Formula & Method & Remark & Result \\
\hline
interface of LaGaO$_{3}$ with NaSbO$_{3}$ on K$_{0.5}$Ag$_{0.5}$TaO$_{3}$(001) & an ML model of a dielectric-dependent hybrid + SOC & this method failed a lab check & ΔE$_{v}$ (LaGaO$_{3}$ relative to NaSbO$_{3}$) 0.57 eV \\
interface of SrGeO$_{3}$ with Sr$_{0.5}$Ca$_{0.5}$Zr$_{0.25}$Sn$_{0.75}$O$_{3}$ on BaTiO$_{3}$(001) & an ML model of a dielectric-dependent hybrid + SOC & this method failed a lab check & ΔE$_{v}$ (SrGeO$_{3}$ relative to Sr$_{0.5}$Ca$_{0.5}$Zr$_{0.25}$Sn$_{0.75}$O$_{3}$) 0.83 eV \\
interface of K$_{0.5}$Ag$_{0.5}$NbO$_{3}$ with LaGaO$_{3}$ on SrTiO$_{3}$(001) & an ML model of a dielectric-dependent hybrid + SOC & this method failed a lab check & ΔE$_{v}$ (K$_{0.5}$Ag$_{0.5}$NbO$_{3}$ relative to LaGaO$_{3}$) 0.63 eV \\
β-Al0.5In0.25Ga1.25O3/β-AlIn0.5Ga0.5O3 on β-In0.5Sc1.5O3(010) & an ML model of a dielectric-dependent hybrid + SOC & this method failed a lab check & ΔE$_{v}$ (β-Al$_{0.5}$In$_{0.25}$Ga$_{1.25}$O$_{3}$ relative to β-AlIn$_{0.5}$Ga$_{0.5}$O$_{3}$) 0.17 eV \\
KTaO3/SrZr0.75Ge0.25O3 on PrScO3(001) & an ML model of a dielectric-dependent hybrid + SOC & this method failed a lab check & ΔE$_{v}$ (KTaO$_{3}$ relative to SrZr$_{0.75}$Ge$_{0.25}$O$_{3}$) 0.30 eV \\
interface of BiSc$_{0.75}$In$_{0.25}$O$_{3}$ with LaScO$_{3}$ on SmScO$_{3}$(001) & an ML model of a dielectric-dependent hybrid + SOC & this method failed a lab check & ΔE$_{v}$ (BiSc$_{0.75}$In$_{0.25}$O$_{3}$ relative to LaScO$_{3}$) 0.90 eV \\
interface of Ba$_{0.5}$Sr$_{0.5}$TiO$_{3}$ with KNbO$_{3}$ on Sr$_{0.5}$Pb$_{0.5}$SnO$_{3}$(001) & an ML model of a dielectric-dependent hybrid + SOC & this method failed a lab check & ΔE$_{v}$ (Ba$_{0.5}$Sr$_{0.5}$TiO$_{3}$ relative to KNbO$_{3}$) 0.11 eV \\
interface of β-AlIn$_{0.5}$Ga$_{0.5}$O$_{3}$ with β-(Al$_{0.75}$In$_{0.25}$)$_{2}$O$_{3}$ on β-Ga$_{2}$O$_{3}$(010) & an ML model of a dielectric-dependent hybrid + SOC & this method failed a lab check & ΔE$_{v}$ (β-AlIn$_{0.5}$Ga$_{0.5}$O$_{3}$ relative to β-Al$_{1.5}$In$_{0.5}$O$_{3}$) 0.17 eV \\
interface of β-AlGaO$_{3}$ with β-Ga$_{2}$O$_{3}$ on β-Al$_{1.5}$In$_{0.25}$Ga$_{0.25}$O$_{3}$(010) & an ML model of a dielectric-dependent hybrid + SOC & this method failed a lab check & ΔE$_{v}$ (β-AlGaO$_{3}$ relative to β-Ga$_{2}$O$_{3}$) -0.01 eV \\
interface of SrZrO$_{3}$ with KTaO$_{3}$ on Ba$_{0.5}$Ca$_{0.5}$Hf$_{0.75}$Ge$_{0.25}$O$_{3}$(001) & an ML model of a dielectric-dependent hybrid + SOC & this method failed a lab check & ΔE$_{v}$ (SrZrO$_{3}$ relative to KTaO$_{3}$) -0.38 eV \\
interface of PbHf$_{0.75}$Sn$_{0.25}$O$_{3}$ with Ba$_{0.5}$Sr$_{0.5}$TiO$_{3}$ on Sr$_{0.5}$Pb$_{0.5}$TiO$_{3}$(001) & an ML model of a dielectric-dependent hybrid + SOC & this method failed a lab check & ΔE$_{v}$ (PbHf$_{0.75}$Sn$_{0.25}$O$_{3}$ relative to Ba$_{0.5}$Sr$_{0.5}$TiO$_{3}$) 0.45 eV \\
La0.5Y0.5Al0.5Sc0.5O3/KTaO3 on LaAl0.75Sc0.25O3(001) & an ML model of a dielectric-dependent hybrid + SOC & this method failed a lab check & ΔE$_{v}$ (La$_{0.5}$Y$_{0.5}$Al$_{0.5}$Sc$_{0.5}$O$_{3}$ relative to KTaO$_{3}$) 0.09 eV \\